Values estimated by a neural network for possibly hypothetical materials:

When a Cu3Au (111) coating on wurtzite-structured GaN (11−20) is calculated with ML-r2SCAN+rVV10 with HSE06 band edges, the electron barrier is 1.40 eV.

When P42/mnm IrO2(100) on Pnna GeAsSe(001) is calculated with ML-r2SCAN+rVV10 with HSE06 band edges (remark: this method failed a lab check), the electron barrier is 1.35 eV.

When Ga4LiPt3 (Immm) is calculated with ML-DFT-r2SCAN, the shear modulus is 38.9 GPa.

When BaHKO4Si (P21) is calculated with ML-r2SCANh, the static permittivity is 9.5.